{"formula": "Sr3P6O6N8", "sg": "P321, No. 150", "xc": "ML-r2SCAN", "strongest infrared line [cm-1]": 954}
{"formula": "Hg4Tm2Ca3O10", "sg": "Pnma, No. 62", "xc": "ML-r2SCAN", "strongest infrared line [cm-1]": 412}
{"formula": "YSr2F7", "sg": "I41md, No. 109", "xc": "ML-r2SCAN", "strongest infrared line [cm-1]": 270}
{"formula": "TlSe", "sg": "I4/mcm, No. 140", "xc": "ML-r²SCAN+rVV10 and r²SCAN", "strongest infrared line [cm-1]": 101}
{"formula": "OsYO4", "sg": "P-1, No. 2", "xc": "ML-r²SCAN and HSE06", "strongest infrared line [cm-1]": 526}
{"formula": "Ag2TeO2S", "sg": "Cc, No. 9", "xc": "ML-r²SCAN+rVV10 and r²SCAN", "strongest infrared line [cm-1]": 612}
{"formula": "Cd4Ag3TbO12", "sg": "Pnn2, No. 34", "xc": "ML-r²SCAN+U and PBEsol+U", "strongest infrared line [cm-1]": 471}
{"formula": "Al2Sr2O5", "sg": "Ima2, No. 46", "xc": "ML-r2SCAN", "strongest infrared line [cm-1]": 447}